All results below come from a machine-learned surrogate that estimates what the named method would give; none is a calculation or measurement. Some random noise has been added.

The ML-HSE06 number for the defect-defect binding energy of the nearest-neighbour pair of one Pt atom in an interstitial position and N occupying one O site in SnO2 (remark: all defects neutral) is 3.3 eV.
Result for crystalline InGaZnO4, with Ga and Zn ordered in rows containing Se occupying one O site and the V_Zn defect as nearest neighbours (remark: all defects neutral), ML-HSE06 level, defect-defect binding energy: 2.7 eV.
Method: ML-HSE06; property: defect-defect binding energy; structure: a defect pair in AlN with P substituting for N next to Se substituting for N (remark: all defects neutral); value: about 0.9 eV.
The predicted complex binding energy (sum of the two neutral formation energies minus that of the neutral pair) for interstitial W in the first coordination shell of W occupying one Ga site in InGaAs2 (P-4m2), using ML-HSE06, is about 1.92 eV.
The ML-HSE06 prediction for the pair binding energy of substitutional Cu on the Ga site and substitutional H on the P site side by side in GaP (F-43m) (remark: all defects neutral) is about 1.5 eV.
Modelling the 1NN complex of Fe substituting for Ga with a single Mo atom replacing Ga in GaSb with ML-HSE06, one finds that the pair binding energy (energy of the isolated neutral defects minus that of the neutral pair) is 0.5 eV.
In the ML-HSE06 description of the 1NN complex of the V_As defect with the Mo_B substitutional defect in zinc-blende BAs, the complex binding energy (sum of the two neutral formation energies minus that of the neutral pair) is 3.5 eV.
[ML-HSE06] The defect-pair binding energy for a defect pair in θ-Al2O3 with the Bi-on-O substitution next to the La-on-Al substitution (remark: all defects neutral) is -0.5 eV.
The pair binding energy obtained with ML-HSE06 for a single Ni adatom adjacent to Ag on the Te sublattice in monolayer MoTe2 (remark: all defects neutral) is 1.4 eV.
ML-HSE06 predicts the defect-pair binding energy for the first-neighbour pair formed by F substituting for Sb and C substituting for Ga in GaSb (F-43m) (remark: all defects neutral) to be 0.7 eV.
The neutral-pair binding energy that ML-HSE06 assigns to a pair of adjacent defects in diamond comprising a single Co interstitial and a single Mg atom replacing C is 8.1 eV.
Evaluating the pairwise binding energy for a single Mo atom replacing Zn with Fe occupying one Zn site as its nearest neighbour in ZnSe (F-43m) (remark: all defects neutral) with ML-HSE06 gives about 1.1 eV.
